Values estimated by a neural network (not simulated directly)

Q: What does ML-r2SCAN+rVV10 give for C7H5MgNO5 (space group P21/c)?
A: The hole mass parallel to the c-axis is 6 m_e.

Task: estimate the ML-r²SCAN result for LaVN3 (space group Cm) (at 300 K).
Answer: frequency below which phonons contribute 90% of κL 214 1/cm

Task: estimate the ML-r2SCAN+rVV10 and r2SCAN result for hexagonal ordered Cs0.25K0.75SnBi (space group P63mc).
Answer: largest shear piezoelectric strain coefficient 5 pC/N

Q: What does ML-r2SCAN shifted to the HSE06 gap give for FeCr2SeS3 (space group Imm2)?
A: The nc(589 nm) is 3.5.